Estimates for ideal, clean interfaces

* face-centered cubic Ac (100)/CsCl-type HoRh (111) interface: ML-predicted r2SCAN+rVV10 W_sep 2.74 J/m2
* P4/mmm TaRu(111) on Pm-3m TbHg(100): ML-predicted r2SCAN+rVV10 W_sep 3.78 J/m2
* hexagonal ZnS (101̄0)/cubic RbF (100) interface: ML-predicted r2SCAN+rVV10 W_sep 0.51 J/m2
* tetragonal Zr₃Si (110)/cubic ZnS (110) interface: ML-predicted r2SCAN+rVV10 (remark: this method failed a lab check: work of separation) W_sep 2.47 J/m2
* orthorhombic BiInO₃ (100)/orthorhombic LaScO₃ (100) interface: ML-predicted r2SCAN+rVV10 W_sep 2.56 J/m2
* cubic ZrRu (111)/cubic GaAs (111)B interface: ML-predicted r2SCAN+rVV10 (remark: this method failed a lab check: work of separation) W_sep 3.35 J/m2
* P-421m AgYTe2(001) on F-43m BN(100): ML-predicted r2SCAN+rVV10 W_sep 0.83 J/m2
* I4/mcm Mo5Ge3(110) on P63/mmc Os(10-11): ML-predicted r2SCAN+rVV10 W_sep 5.56 J/m2
* body-centered cubic Ta (111)/cubic SrF₂ (111) interface: ML-predicted r2SCAN+rVV10 (remark: this method failed a lab check: work of separation) W_sep 0.93 J/m2
* tetragonal Zr₂Ni (211)/hexagonal Ta₂AlC (0001) interface: ML-predicted r2SCAN+rVV10 W_sep 4.54 J/m2
* Sr(111) on LaGaO3(120) (orthorhombic perovskite structure): ML-predicted r2SCAN+rVV10 (remark: this method failed a lab check: a work of adhesion's change between two substrates) W_sep 1.49 J/m2
* I4/mmm TaNi2(112) on R-3m Ca2AsI(10-14): ML-predicted r2SCAN+rVV10 (remark: this method failed a lab check: work of separation) W_sep 1.95 J/m2